* OsICl6 in C2/m: ML-r2SCAN+rVV10 cohesive energy with spin-orbit coupling 2.6 eV/atom
* Lu2NiO4 in P-1: ML-r2SCAN+U and HSE06 refractive index 2.0
* YAlTeO6 in P-31c: ML-r2SCAN shifted to the HSE06 gap birefringence at long wavelengths 0.03
* La2CoCu in P-6m2: ML-r²SCAN states at Fermi level with spin-orbit coupling 0.7 per eV per atom
* Sc2MnS3 in Immm: ML-r²SCAN Debye temperature 480 K
* Na3Ce3CrO8 in R-3m: ML-r2SCAN+U size of the spin polarisation at Fermi level 98 %
* AuAl2 in Fd-3m, neutral Au vacancy defect, Au-rich: ML-r²SCAN unrelaxed formation energy 2.8 eV
* KMgBi2BeFe3O10 in Pmm2: ML-r²SCAN magnetisation 0.00 T
* AsSe3 in Cmmm: ML-r2SCAN+rVV10 resistivity times mean free path along best axis 7 ×10⁻¹⁶ Ω m²
* Y2CoCu3Si4 in P-4m2: ML-r²SCAN mean interband ε2 from 800 to 2500 nm 31
* Na2SrHgAs2 in Pmc21: ML-r2SCAN+rVV10 hole density of states mass 0.7 m_e
* SrMn(CO3)2 in Fmm2: ML-r2SCAN+U and PBEsol+U electronic polarisability 11 Å³ per formula unit
* LaCoSbO in P4/nmm: ML-r²SCAN interband ε2 (1.5 eV) 8
* Rb2PbPuSe4 in P2/m: ML-r2SCAN+rVV10 shifted to the HSE06 gap efficiency of an ideal solar cell 0.5 μm thick by direct absorption 20 %
* La4Ag6MgS10 in P-1: ML-r2SCAN shifted to the HSE06 gap estimated onset above band gap 0.30 eV
* SrScMnCu3Ni in P4/nmm: ML-r²SCAN permittivity at 633 nm (ε2) 15